Task: estimate the ML-r2SCAN+rVV10 result for Rb2MgAl5Ga13Co3 in Pmm2.
Answer: rigidity modulus 33 GPa

Q: What does ML-r²SCAN give for LaRh3SnB in Cmcm?
A: The rigidity modulus is 57 GPa.

Q: What does ML-r²SCAN give for Ge4O9(O2) in P1?
A: The rigidity modulus is 26 GPa.

Task: estimate the ML-r²SCAN result for Hg2UO5 in No. 15.
Answer: rigidity modulus 19 GPa

Task: estimate the ML-r2SCAN+rVV10 result for Zr2Ni4MoAs4P4 in C2/m.
Answer: rigidity modulus 82 GPa

Task: estimate the ML-r2SCAN+rVV10 result for Tb2PdLa4 in No. 115.
Answer: rigidity modulus 17 GPa

Task: estimate the ML-r²SCAN result for ZnAu2GeS4 in No. 82.
Answer: rigidity modulus 19 GPa

Task: estimate the ML-r2SCAN+rVV10 result for La4SnSbSe2 in P2/m.
Answer: rigidity modulus 35 GPa

Task: estimate the ML-r2SCAN+rVV10 result for PdW7Se16 in P3221.
Answer: rigidity modulus 30 GPa

Q: What does ML-r²SCAN give for Y3Zr2SiB6 in P-62m?
A: The rigidity modulus is 114 GPa.

Task: estimate the ML-r²SCAN result for RbCo4GaAg2Si in P4/nmm.
Answer: rigidity modulus 23 GPa

Task: estimate the ML-r²SCAN result for Sr2Cu2TeSF2 in P4mm.
Answer: rigidity modulus 29 GPa